Learned estimates of DFT results for materials that may not exist (not simulated directly).

Calculations on rhombohedral TlK(BF₄)₂ in R-3, rhombohedral with ML-r2SCAN shifted to the HSE06 gap yield a predicted absorption edge offset above Eg of 0.133 eV. Calculations on tetragonal Pd₂Au₃In in P4/mmm, tetragonal with ML-r2SCAN yield an absorptive part of the interband relative permittivity at 0.75 eV of 43.0. Calculations on a neutral vacancy on the C sublattice (V_C) in cubic Sc₆Hf₂C₇ in Fm-3m, cubic (C-rich limit) with ML-r2SCAN yield an unrelaxed defect formation energy of 0.95 eV. With ML-HSE06, we obtain for the (001) orthorhombic ZnSnS₃ surface in Pnma, orthorhombic (from the bulk band edges) an EA of 4.92 eV. With ML-r2SCAN + spin-orbit coupling, we obtain for Hf3ZrAs8O28 in Pnnm a valence-band spin-splitting coefficient α of 0.0000 eV Å. With ML-r2SCAN, we obtain for Zr3NbGe in C2/m an absorptive part of the interband relative permittivity at 1.25 eV of 36.4. With ML-r2SCAN+rVV10, we obtain for monoclinic Tl₃Sr₂UTe₆ in C2/m, monoclinic a highest phonon frequency ω_max of 161 cm^-1. Calculations on tetragonal LaScIn₆Pt₂ in P4/nmm, tetragonal with ML-r2SCAN yield a real permittivity ε′ at 633 nm of -3.7. With ML-r2SCAN+D4, we obtain for MoO2Cl2 in Cc a volume of 20.6 Å3/atom. With ML-r2SCAN, we obtain for monoclinic AlSn₁₂Os₁₀O₄₅ in P2₁/c, monoclinic a spin polarization ratio at the Fermi energy (absolute value) of 1.1 %. With ML-HSE06, we obtain for monoclinic RhPSe₂S₂ in C2/m, monoclinic a birefringence Δn of 0.741. With ML-r2SCAN, we obtain for Ac3ScSi2N6 in P-3m1 a mh* (ab plane) of 1.04 m_0.